Machine-learning estimates for real and hypothetical materials (not first-principles results)

ML-r²SCAN run on V2GaPd6Rh2 (C2221) finished: largest on-site spin moment (sphere-integrated) = 1.31 Bohr magnetons